# Neural-network predictions for known or invented materials (not simulated directly)

When the (010) surface plane of In$_{16}$Se$_7$S$_{16}$F (Pm, No. 6) is calculated with ML-r2SCAN meta-GGA, the surface energy γ is 0.35 J/m².